Machine-learning estimates, not calculations

estimated hybrid DFT (HSE06) gives a Fᵢ-Zn_Si pair in quartz (silicon(IV) oxide) (space group P3₂21) a complex binding energy for (Zn_Si-Fᵢ)³⁻ from Zn_Si²⁻ + Fᵢ¹⁻ (positive if bound) of -1.37 eV.
ML-hybrid DFT (HSE06) gives the complex formed by interstitial vanadium and interstitial Fe in ferroelectric orthorhombic hafnium(IV) oxide a complex binding energy for neutral defects (positive if bound) of 0.49 eV.
estimated hybrid DFT (HSE06) predicts that a Sn_Zn-Nb_Zn pair in zincite (zinc monoxide) has a complex binding energy for (Nb_Zn-Sn_Zn)²⁺ from Nb_Zn¹⁺ + Sn_Zn¹⁺ (positive if bound) of -0.08 eV.
surrogate hybrid DFT (HSE06) gives a Cᵢ-Nb_Sn pair in rutile tin(IV) oxide (space group P4₂/mnm) a complex binding energy for (Nb_Sn-Cᵢ)¹⁺ from Nb_Sn¹⁺ + Cᵢ⁰ (positive if bound) of 0.66 eV.
ML-predicted hybrid DFT (HSE06) predicts that B on Zr's site next to Sn on Zr's site in ZrSiO4 (space group I41/amd) has a complex binding energy for (B_Zr-Sn_Zr)³⁻ from B_Zr¹⁻ + Sn_Zr²⁻ (positive if bound) of 0.23 eV.
estimated hybrid DFT (HSE06) predicts that Sr on Zr's site next to interstitial Cu in HfZrO4 (space group Pc) (an ordered alloy) has a complex binding energy for Fermi energy at mid-gap (positive if bound) of 0.55 eV.
estimated hybrid DFT (HSE06) gives a Fᵢ-C_B pair in h-boron nitride a complex binding energy for (C_B-Fᵢ)¹⁻ from C_B⁰ + Fᵢ¹⁻ (positive if bound) of 0.31 eV.
estimated hybrid DFT (HSE06) gives Mg on Ga's site next to W on Ga's site in zinc-blende GaAs (space group F-43m) a complex binding energy for (Mg_Ga-W_Ga)⁰ from Mg_Ga¹⁻ + W_Ga¹⁺ (positive if bound) of 0.35 eV.
surrogate hybrid DFT (HSE06) predicts that an Y_Ga-Ti_Ga pair in wurtzite gallium mononitride (space group P6₃mc) has a complex binding energy for (Ti_Ga-Y_Ga)⁰ from Ti_Ga⁰ + Y_Ga⁰ (positive if bound) of 0.14 eV.
ML-predicted hybrid DFT (HSE06) gives a S_C-F_Si pair in 4H-carborundum (space group P6₃mc) a complex binding energy for (F_Si-S_C)³⁺ from F_Si¹⁺ + S_C²⁺ (positive if bound) of 0.83 eV.
ML-estimated hybrid DFT (HSE06) gives a Beᵢ-O_Y pair in C-type yttrium sesquioxide a complex binding energy for neutral defects (positive if bound) of 4.78 eV.
ML-hybrid DFT (HSE06) predicts that a Feᵢ-Ga_In pair in c-diindium trioxide has a complex binding energy for (Ga_In-Feᵢ)³⁺ from Ga_In⁰ + Feᵢ³⁺ (positive if bound) of 0.51 eV.